Machine-learning estimates, not calculations

[ML-DFT-HSE06] diamond cubic silicon, Ge-Ta pair (Ge_Si–Ta_Si): pairing energy for (Ge_Si–Ta_Si)⁺¹ from Ge_Si⁰ + Ta_Si⁺¹ (energy cost of separating the pair) = 0.12 eV
[estimated DFT-r2SCAN] LaAlO3 (R-3c), B migration by the interstitial mechanism, rhombohedral, charge -1: migration barrier = 1.85 eV
[ML-DFT-HSE06] monoclinic hafnium oxide (P2_1/c, no. 14), Re-Ti pair (Re_Hf–Ti_Hf) (remark: shallow levels aren't counted): transition level ε(+1/0) measured from the VBM = 3.52 eV
[ML-predicted DFT-HSE06] monoclinic ordered Hf0.5Zr0.5O2 (Pc, no. 7), Ga-Ti pair (Ga_O–Ti_Zr), modeled as an ordered alloy (remark: shallow levels aren't counted): transition level ε(+3/+1) measured from the VBM = 2.81 eV
[ML-estimated DFT-HSE06] cubic carbon (Fd-3m, no. 227), Ag-H pair (Ag_C–H_C): pairing energy for Fermi level in the middle of the gap (energy cost of separating the pair) = 4.43 eV
[ML-DFT-HSE06] wurtzite zinc oxide (P6_3mc, no. 186), Nb-H pair (Nb_Zn–H_i): pairing energy for Fermi level at the conduction band minimum (energy cost of separating the pair) = -0.33 eV
[ML-predicted DFT-HSE06] 3C-gallium phosphide, Ta-vacancy pair (Ta_Ga–V_Ga) (remark: shallow levels aren't counted): transition level ε(+1/0) measured from the VBM = 0.21 eV
[ML-predicted DFT-HSE06] bixbyite yttrium oxide, Si-Sn pair (Si_Y–Sn_Y): pairing energy for (Si_Y–Sn_Y)⁻² from Si_Y⁻¹ + Sn_Y⁻¹ (energy cost of separating the pair) = 0.55 eV
[ML-estimated DFT-r2SCAN] monoclinic zirconia (P2_1/c, no. 14), migration of the W interstitial, q=+3: migration barrier = 2.64 eV
[surrogate DFT-HSE06] θ-alumina (C2/m, no. 12), migration of the Ni interstitial, q=+1: migration barrier = 0.1 eV
[estimated DFT-HSE06] rock-salt magnesium oxide, Cl-vacancy pair (Cl_O–V_O): pairing energy for neutral defects (energy cost of separating the pair) = 0.31 eV
[ML-estimated DFT-HSE06] zinc-blende CdTe (F-43m), F on Te's site next to Mo on Cd's site: pairing energy for (F_Te–Mo_Cd)⁺² from F_Te⁺¹ + Mo_Cd⁺¹ (energy cost of separating the pair) = -0.04 eV
[ML-DFT-HSE06] rutile tin dioxide, C-Cu pair (C_i–Cu_i): pairing energy for (C_i–Cu_i)⁺³ from C_i⁺² + Cu_i⁺¹ (energy cost of separating the pair) = -0.05 eV
[estimated DFT-HSE06] hexagonal La2O3 (P-3m1), B on La's site next to N on O's site: pairing energy for (B_La–N_O)⁺³ from B_La⁰ + N_O⁺³ (energy cost of separating the pair) = 1.94 eV
[ML-predicted DFT-HSE06] β-silicon nitride (P6_3/m, no. 176), Ga-Si pair (Ga_Si–Si_N): pairing energy for (Ga_Si–Si_N)⁺¹ from Ga_Si⁰ + Si_N⁺¹ (energy cost of separating the pair) = 2.18 eV
[ML-predicted DFT-HSE06] ZB indium phosphide, Mo on the In site neighboring interstitial vanadium (remark: shallow levels aren't counted): transition level ε(+1/0) measured from the VBM = 0.97 eV
[estimated DFT-HSE06] monoclinic IGZO (P2/m, no. 10), Ca-W pair (Ca_Zn–W_In), modeled as an ordered alloy (remark: shallow levels aren't counted): transition level ε(+3/+2) measured down from the CBM = 0.93 eV
[estimated DFT-HSE06] alpha-quartz SiO2 (P3221), B on Si's site next to Ca on Si's site (remark: shallow levels aren't counted): transition level ε(+1/0) measured down from the CBM = 6.93 eV
[ML-estimated DFT-HSE06] zinc-blende aluminum arsenide, F-O pair (F_As–O_i): pairing energy for (F_As–O_i)⁻² from F_As⁻² + O_i⁰ (energy cost of separating the pair) = 0.91 eV
[ML-DFT-HSE06] 3C-silicon carbide (F-43m, no. 216), As-Fe pair (As_Si–Fe_i): pairing energy for (As_Si–Fe_i)⁺¹ from As_Si⁺¹ + Fe_i⁰ (energy cost of separating the pair) = 0 eV
[ML-predicted DFT-HSE06] zinc-blende ZnSe, F-Li pair (F_Se–Li_i): pairing energy for (F_Se–Li_i)⁺² from F_Se⁺¹ + Li_i⁺¹ (energy cost of separating the pair) = -0.18 eV
[ML-predicted DFT-HSE06] BN (F-43m), La on B's site next to P on B's site: pairing energy for (La_B–P_B)⁺² from La_B⁰ + P_B⁺² (energy cost of separating the pair) = 0.35 eV
[ML-DFT-HSE06] diamond-cubic germanium (Fd-3m, no. 227), As-Te pair (As_Ge–Te_Ge) (remark: shallow levels aren't counted): transition level ε(+3/+2) measured from the VBM = 0.14 eV
[ML-estimated DFT-HSE06] wurtzite aluminum nitride (P6_3mc, no. 186), As-Cl pair (As_N–Cl_N): pairing energy for (As_N–Cl_N)⁰ from As_N⁰ + Cl_N⁰ (energy cost of separating the pair) = 0.3 eV